{"compound": "amorphous 25.9In2O3-18Ga2O3-36ZnO-20.1WO3 (mol%)", "method": "ML-r²SCAN+rVV10", "remark": "a learned potential made the glass", "Young's modulus [GPa]": 92}
{"compound": "amorphous W67Mg33", "method": "ML-r2SCAN", "remark": "a learned potential made the glass; the modulus is about 15% above a fully relaxed glass's", "Young's modulus [GPa]": 126}
{"compound": "amorphous Sb16P8S76", "method": "ML-r²SCAN+rVV10", "remark": "a learned potential made the glass", "Young's modulus [GPa]": 14.5}
{"compound": "amorphous Ga7Te84Ag9", "method": "ML-r²SCAN+rVV10", "remark": "a learned potential made the glass", "Young's modulus [GPa]": 24.3}
{"compound": "amorphous C54In31N15 (mass density 3.108 g cm⁻³)", "method": "ML-r²SCAN+rVV10", "remark": "a learned potential made the glass", "Young's modulus [GPa]": 285}
{"compound": "amorphous 42.9In2O3·57.1ZnO", "method": "ML-r²SCAN+rVV10", "remark": "a learned potential made the glass", "Young's modulus [GPa]": 104}
{"compound": "amorphous 68.5Al2O3-16.7La2O3-14.8SiO2 (mol%)", "method": "ML-r²SCAN+rVV10", "remark": "a learned potential made the glass", "Young's modulus [GPa]": 118}
{"compound": "amorphous 62.6Al2O3-24.4SnO2-13SiO2 (mol%)", "method": "ML-r²SCAN+rVV10", "remark": "a learned potential made the glass", "Young's modulus [GPa]": 152}
{"compound": "amorphous Sn39Ga34W17Hf10 oxide", "method": "ML-r²SCAN+rVV10", "remark": "a learned potential made the glass", "Young's modulus [GPa]": 104}
{"compound": "amorphous Sb43Ge13Se44", "method": "ML-r²SCAN+rVV10", "remark": "a learned potential made the glass", "Young's modulus [GPa]": 23.9}
{"compound": "amorphous 46.1SiO2-41.6TiO2-12.4Al2O3 (mol%)", "method": "ML-r²SCAN+rVV10", "remark": "a learned potential made the glass", "Young's modulus [GPa]": 84}
{"compound": "amorphous Sb8Te87P5", "method": "ML-r²SCAN+rVV10", "remark": "a learned potential made the glass", "Young's modulus [GPa]": 19.7}